Estimated by a model fitted to DFT

Compound, Space group, Case, Theory, Remark, Result
hexagonal La2O3, -, vacancy of La next to interstitial Co, surrogate HSE06, shallow levels aren't counted, position of the -3/-4 level above the VBM 5.24 eV
α-quartz SiO2, -, Si interstitial with Zr occupying one Si site as its nearest neighbour, estimated HSE06, shallow levels aren't counted, (+3/+2) level measured from the valence band maximum 0.12 eV
polar orthorhombic HfO2, Pca21, La at a Hf site paired with Lu on the Hf site, ML-HSE06, shallow levels aren't counted, 0/-2 level relative to the VBM 1.09 eV
diamond, -, Ga on C's site next to O on C's site, ML-predicted HSE06, shallow levels aren't counted, ε(-1/-2) above the valence band maximum 4.83 eV
wurtzite AlN, P63mc, first-neighbour pair formed by an interstitial Cl atom and one Te atom in place of a host N atom, estimated HSE06, shallow levels aren't counted, E(+1/0) − E_VBM 2.7 eV
α-Al2O3, -, substitutional nitrogen on the oxygen sublattice next to sodium replacing an aluminum atom, ML-estimated HSE06, shallow levels aren't counted, +3/+2 ionization level above the VBM 0.92 eV
wurtzite GaN, -, Sc at a site normally held by Ga in the first coordination shell of the Ag_Ga substitutional defect, ML-predicted HSE06, shallow levels aren't counted, transition level above valence band (-1/-2) 1.59 eV
zinc-blende GaP, F-43m, Lu_Ga-O_P complex, ML-estimated HSE06, shallow levels aren't counted, +1/0 thermodynamic level (from VBM) 1.3 eV
bulk hexagonal BN, -, nearest-neighbor pair of a Nb_B substitution and substitutional boron on the nitrogen sublattice, surrogate HSE06, shallow levels aren't counted, transition level for 0/-1 relative to the VBM 4.01 eV
4H-SiC, P63mc, N in place of one C atom beside Cl replacing a Si atom, ML-predicted HSE06, shallow levels aren't counted, ε(0/-1) above the valence band maximum 2.59 eV
zinc-blende ZnSe, -, 1NN complex of interstitial Ni with an interstitial Cu atom, ML-estimated HSE06, shallow levels aren't counted, +3/+2 thermodynamic level (from VBM) 0.09 eV
monoclinic ZrO2, -, single S atom replacing O immediately neighbouring Ge at a site normally held by Zr, ML-predicted HSE06, shallow levels aren't counted, transition level for +4/+2 relative to the VBM 1.67 eV
rock-salt MgO, -, H at an interstitial site adjacent to the Sc-on-Mg substitution, ML-predicted HSE06, shallow levels aren't counted, +2/0 level relative to the VBM 4.06 eV
InGaZnO4, P2/m, "Re on Zn's site next to Sn on Zn's site, an ordered alloy", estimated HSE06, shallow levels aren't counted, +6/+5 charge-state transition energy above the VBM 0.56 eV
rutile TiO2, P42/mnm, nearest-neighbour pair of an extra Fe atom between lattice sites and the Zn_Ti substitutional defect, ML-HSE06, shallow levels aren't counted, transition level above valence band (+4/+3) 0.15 eV
diamond cubic Si, -, complex formed by substitutional Au and substitutional vanadium, ML-estimated DFT-HSE06, shallow levels aren't counted, transition level above valence band (+1/0) 0.08 eV
wurtzite ZnO, -, Be occupying one Zn site in the first coordination shell of an interstitial C atom, surrogate HSE06, shallow levels aren't counted, position of the +2/+1 level above the VBM 1.37 eV
quartz-type GeO2, -, substitutional P on the Ge site immediately neighbouring one Co atom in an interstitial position, ML-predicted HSE06, shallow levels aren't counted, +2/0 thermodynamic level (from VBM) 3.94 eV
β-Ga2O3, C2/m, Mo_Ga-Cr_i complex, estimated HSE06, shallow levels aren't counted, +1/0 ionization level above the VBM 3.73 eV